# Predictions of a model fitted to DFT for materials that may not exist

## Al3AsS3 in R3m
ML-r2SCAN+rVV10 results
effective mass of holes in the c direction: 4.6 m₀

## HfFrAtO6 in P312
ML-r2SCAN+U results
effective mass of holes in the c direction: 6.5 m₀

## PdCs3O2 in R3
ML-r2SCAN+rVV10 results
effective mass of holes in the c direction: 8.3 m₀

## Ag2ZnSe2 in P21/c
ML-r2SCAN results
effective mass of holes in the c direction: 0.81 m₀